ML estimates for materials that may not exist:

ML-r2SCAN run on Al₂N₄SiZn [Cmc2₁], (1 0 0) surface, from the bulk band edges finished: ionisation energy = 6.14 eV
an ML model of a dielectric-dependent hybrid + spin-orbit coupling run on β-AlGaO3/β-In0.25Ga1.75O3 on β-AlGaO3(010) (remark: this method failed a lab check) finished: band offset CBM(second layer) − CBM(first layer) = -1.45 eV
ML-r2SCAN with HSE06's shift run on amorphous Se-Ca-Sb (26 at.% Ca and 14 at.% Sb, balance Se) (remark: a learned potential made the glass; this method failed a lab check) finished: predicted Tauc gap = 1.96 eV
ML-HSE06 + spin-orbit coupling run on In0.375Al0.1875Ga0.4375As/Al0.6875Ga0.3125As0.5Sb0.5 on InP(001) (remark: this method failed a lab check) finished: band offset CBM(second layer) − CBM(first layer) = 0.78 eV